- BaSr3Gd2Sb2O12 (P-1): ML-DFT (r2SCAN) vib. free energy (1000 K) -275 meV/atom
- Sr$_{2}$GaAlO$_{5}$ (Cmc2$_{1}$, no. 36), nitrogen replacing oxygen ($\mathrm{N_{O}}$): ML-hybrid DFT (HSE06) (remark: further charges may be stable) E$_{CBM}$ - E(0/−1) 2.68 eV
- CaNiPdO$_{4}$ (Imma, no. 74): ML-r2SCAN+U slope of E$_{g}$ versus pressure -7 meV/GPa
- Y$_{4}$SbBiTe$_{2}$ (P2/m, no. 10): ML-r2SCAN+rVV10 √⟨v_F²⟩ 7.26 ×10⁵ m/s
- Ti$_{2}$CoSi$_{2}$Ru (Pnma, no. 62): ML-DFT (r2SCAN) hyperbolic spectral bandwidth Δ(ħω) 0.000 eV
- InOF (Pbca, no. 61): ML-DFT (r2SCAN) hole polaron binding energy 328 meV
- Nb12Cr3Pb16WO48 (Im-3m): ML-r2SCAN+U spin polarization of the current 12 %
- TlCa$_{2}$ (P6/mmm, no. 191): ML-DFT (r2SCAN) Debye temperature 196 K
- V$_{5}$SnGa (I4/mcm, no. 140): ML-DFT (r2SCAN) density of states at the Fermi level 0.593 per eV per atom
- LaRh$_{14}$In (Ima2, no. 46): ML-DFT (r2SCAN) opaque-surface solar absorptance α$_{sol}$ 25.8 %
- MgAu5In2 (I4/mmm): ML-revTPSS magnetic moment 0.000 μB per atom
- SnK$_{2}$S$_{2}$ (C2/m, no. 12): ML-hybrid DFT (HSE06) predicted direct gap E$_{g}$,dir with spin-orbit coupling included 2.31 eV